| Formula | Space group | Functional | Static dielectric constant |
|---|---|---|---|
| Mg$_{3}$MoO$_{6}$ | R$\bar{3}$, No. 148 | ML-r2SCAN+U and PBEsol+U | 25.4 |
| LiAg$_{7}$Al$_{8}$O$_{16}$ | P1, No. 1 | ML-r2SCAN meta-GGA | 8.7 |
| Cs$_{3}$KSn$_{4}$P$_{4}$ | P6$_{3}$mc, No. 186 | ML-r2SCAN meta-GGA | 11.7 |
| ordered ZrSe$_{1.5}$S$_{1.5}$ | Pm, No. 6 | ML-r2SCAN and r2SCAN+rVV10 | 10.8 |
| MgCoF$_{6}$ | P$\bar{1}$, No. 2 | ML-r2SCAN+U and HSE06 | 5.63 |
| AlSiAs | Pmn21 | ML-r2SCAN meta-GGA | 11.2 |
| Rb$_{3}$ScCl$_{6}$ | P2$_{1}$/c, No. 14 | ML-r2SCAN meta-GGA | 7.1 |
| SrCaNCl | I4/mmm, No. 139 | ML-r2SCAN meta-GGA | 17.6 |
| Ba$_{2}$CaF$_{6}$ | P$\bar{4}$m2, No. 115 | ML-r2SCAN0 | 8.6 |
| Sr2HoRuO6 | P21/c | ML-r2SCAN and HSE06 | 21.7 |
| CaCuSi4O10 | P4/ncc | ML-r2SCAN and HSE06 | 5.72 |
| Au$_{8}$SnS$_{6}$ | Pna2$_{1}$, No. 33 | ML-r2SCAN meta-GGA | 11.5 |